Machine-learning estimates for materials that may not exist (not calculations):

Task: estimate the ML-r²SCAN result for amorphous 84SiO2·6.4Y2O3·9.6TiO2 (remark: a learned potential made the glass).
Answer: estimated band gap E_g including band-tail states 3.62 eV

Task: estimate the ML-r²SCAN result for Sr2Ta2O7 (Cmcm).
Answer: ε_∞ (r2SCAN) 4.17